# Learned estimates of DFT results (not first-principles results)

ML-r²SCAN run on CuNiSi2 (space group P21/m) finished: phonon-limited resistivity at 300 K = 12.6 μΩ cm
ML-r²SCAN run on amorphous Ti60Y40 oxide (remark: a learned potential made the glass) finished: static dielectric constant = 25.0